Machine-learning estimates, not calculations

{"compound": "GaSb", "space_group": "F-43m", "system": "B migration by the interstitial mechanism, zinc-blende, charge -1", "method": "ML-estimated r2SCAN", "migration barrier [eV]": 0.6}